Surrogate-model predictions

formula  theory  work per unit area to separate the interface into two free surfaces [J/m²]
bcc V(100) on orthorhombic Ag3Sn(100)  ML-estimated r2SCAN+rVV10  2.92